Estimates, from a fitted model

# ML-estimated energy of formation [eV per atom]; ML-estimated characteristic Debye temperature [K]; ML-estimated shear modulus [GPa]; ML-estimated bulk modulus [gigapascals]; ML-estimated Vickers hardness [GPa]
disilicon trioxide is -2.7 478 31.7 38.1 11
Rb3Gd2Ge3Cl21 is -1.8 170 7.1 14.5 1.1
KAl is -0.01 224 7.4 17.0 1.2
Mg(AlCl4)2 is -1.9 202 6.7 12.8 1.1
AgBr2IRb2 is -1.4 123 6.8 15.7 0.32
LaAl0.1Ni4.9 is -0.27 365 60 135 4.9
Li5CoO4 is -1.9 623 49.7 84 5.2
Ni0.6499Mg0.0201S2 is -0.33 354 32.2 46.1 4.3
disilicon carbide is -0.13 930 133 171 19
monoclinic HfSn2O6 (space group C2/m, #12) is -2.6 521 104 209 11
Yb8Sn3 is -0.57 173 22.8 36.8 1.3
CeMn2O6 is -2.6 494 73 159 9
tetragonal HfH1.666F0.294 (space group I4/mmm, #139) is -0.8 340 52 120 6.2
tetragonal MgRh2 (space group I4/mmm, #139) is -0.25 324 54 158 3.1
CaZn(SnO3)2 is -2.2 450 66 148 7.6
Pb2As is -0.09 138 17.0 46.0 1.2
Rb2RuO3 is -1.5 234 18.1 45.2 3.4
monoclinic AlCs3H6 (space group P21/c, #14) is -0.33 186 8.8 13.2 1.7
Bi2Te1.91S1.09 is -0.22 172 19.0 38.8 1.1
V3CrCo2Pb2 is 0.07 278 55 145 4.4
Co2SiMo is -0.35 412 91 240 9
YAg3 is -0.23 217 26.0 81 1.9
Li2Ir is -0.22 315 42.7 89 2.4
Sr3EuGa2N5 is -0.9 362 52 99 7.5